These calculated values have been blurred a little, so none is exact

## HfO₂ (space group Pca2₁, No. 29), H in an interstitial position paired with a substitutional Y impurity at the Hf site (Hᵢ–Y_Hf)
approximate HSE results
pair binding energy (positive means attraction) for neutral defects: 4.97 eV